Crystal & Theory & Remark & Barrier height Φ_Bn [eV] \\
\hline
monoclinic alumina(100) with a ScPd3(100) overlayer & ML-r2SCAN+rVV10 with HSE06 band edges & this method failed a lab check & 2.2 \\
Fm-3m Co(111) on P21/m V2O5(001) & ML-r2SCAN+rVV10 with HSE06 band edges & this method failed a lab check & 0.3 \\